Estimates, from a fitted model

For each compound: ML-estimated band gap [eV]; ML-estimated Young's modulus [GPa]
CsEuPSe4: 2.0, 23.3
Zn5Au3O9F: 2.2, 102
Na2Sn1.6Ge0.4Hg3S8: 2.5, 30.2
Bi4As2Pd2O13: 1.8, 69
TlLiCdS2: 2.2, 43.8
Fe3SbTe4Br: 0.72, 55
HfHg2S2O2: 2.4, 60
RbCa0.99Tm0.01Cl3: 7.8, 31.1